{"compound": "β-AlGaO3/β-Ga2O3 on a (010) β-Ga2O3 substrate", "method": "an ML model of a dielectric-dependent hybrid+SOC", "remark": "this method failed a lab check", "valence band offset of β-AlGaO3 with respect to β-Ga2O3 [eV]": 0.0}
{"compound": "BaHf0.5Ti0.5O3/La0.5Y0.5GaO3 on a (001) K0.5Ag0.5TaO3 substrate", "method": "an ML model of a dielectric-dependent hybrid+SOC", "remark": "this method failed a lab check", "valence band offset of BaHf0.5Ti0.5O3 with respect to La0.5Y0.5GaO3 [eV]": 0.0}
{"compound": "β-Al0.75In0.5Ga0.75O3/β-Al0.25Ga1.75O3 on β-AlGaO3(010)", "method": "an ML model of a dielectric-dependent hybrid+SOC", "remark": "this method failed a lab check", "valence band offset of β-Al0.75In0.5Ga0.75O3 with respect to β-Al0.25Ga1.75O3 [eV]": 0.1}
{"compound": "β-Ga2O3/β-Al1.5In0.5O3 on a (−201) β-Al0.25Ga1.75O3 substrate", "method": "an ML model of a dielectric-dependent hybrid+SOC", "remark": "this method failed a lab check", "valence band offset of β-Ga2O3 with respect to β-Al1.5In0.5O3 [eV]": 0.0}
{"compound": "β-AlIn0.25Ga0.75O3/β-AlGaO3 on β-AlGaO3(010)", "method": "an ML model of a dielectric-dependent hybrid+SOC", "remark": "this method failed a lab check", "valence band offset of β-AlIn0.25Ga0.75O3 with respect to β-AlGaO3 [eV]": 0.0}
{"compound": "NaTaO3/La0.5Bi0.5ScO3 on a (001) La0.5Bi0.5ScO3 substrate", "method": "an ML model of a dielectric-dependent hybrid+SOC", "remark": "this method failed a lab check", "valence band offset of NaTaO3 with respect to La0.5Bi0.5ScO3 [eV]": -0.7}
{"compound": "β-Ga2O3/β-AlGaO3 on a (010) β-Al1.5Ga0.5O3 substrate", "method": "an ML model of a dielectric-dependent hybrid+SOC", "remark": "this method failed a lab check", "valence band offset of β-Ga2O3 with respect to β-AlGaO3 [eV]": 0.0}
{"compound": "La0.5Y0.5InO3/CaHfO3 on GdScO3(001)", "method": "an ML model of a dielectric-dependent hybrid+SOC", "remark": "this method failed a lab check", "valence band offset of La0.5Y0.5InO3 with respect to CaHfO3 [eV]": 0.7}
{"compound": "Ba0.5Ca0.5TiO3/LaAl0.5Lu0.5O3 on Ba0.5Ca0.5TiO3(001)", "method": "an ML model of a dielectric-dependent hybrid+SOC", "remark": "this method failed a lab check", "valence band offset of Ba0.5Ca0.5TiO3 with respect to LaAl0.5Lu0.5O3 [eV]": -0.1}
{"compound": "LaGaO3/AgTa0.5Sb0.5O3 on a (001) CaHfO3 substrate", "method": "an ML model of a dielectric-dependent hybrid+SOC", "remark": "this method failed a lab check", "valence band offset of LaGaO3 with respect to AgTa0.5Sb0.5O3 [eV]": -0.4}
{"compound": "La0.5Bi0.5ScO3/KTa0.5Sb0.5O3 on a (001) SrZrO3 substrate", "method": "an ML model of a dielectric-dependent hybrid+SOC", "remark": "this method failed a lab check", "valence band offset of La0.5Bi0.5ScO3 with respect to KTa0.5Sb0.5O3 [eV]": 0.9}
{"compound": "SrZrO3/LaInO3 on a (001) GdScO3 substrate", "method": "an ML model of a dielectric-dependent hybrid+SOC", "remark": "this method failed a lab check", "valence band offset of SrZrO3 with respect to LaInO3 [eV]": -0.7}
{"compound": "β-Al0.5In0.25Ga1.25O3/β-Al0.75Ga1.25O3 on a (010) β-Al1.25In0.25Ga0.5O3 substrate", "method": "an ML model of a dielectric-dependent hybrid+SOC", "remark": "this method failed a lab check", "valence band offset of β-Al0.5In0.25Ga1.25O3 with respect to β-Al0.75Ga1.25O3 [eV]": 0.1}
{"compound": "NaTa0.25Nb0.75O3/PbSnO3 on KNbO3(001)", "method": "an ML model of a dielectric-dependent hybrid+SOC", "remark": "this method failed a lab check", "valence band offset of NaTa0.25Nb0.75O3 with respect to PbSnO3 [eV]": -0.4}
{"compound": "KTa0.25Nb0.75O3/Ba0.5Pb0.5SnO3 on PrScO3(001)", "method": "an ML model of a dielectric-dependent hybrid+SOC", "remark": "this method failed a lab check", "valence band offset of KTa0.25Nb0.75O3 with respect to Ba0.5Pb0.5SnO3 [eV]": 0.0}
{"compound": "KSbO3/K0.5Ag0.5Nb0.75Sb0.25O3 on a (001) K0.5Ag0.5Nb0.75Sb0.25O3 substrate", "method": "an ML model of a dielectric-dependent hybrid+SOC", "remark": "this method failed a lab check", "valence band offset of KSbO3 with respect to K0.5Ag0.5Nb0.75Sb0.25O3 [eV]": -0.4}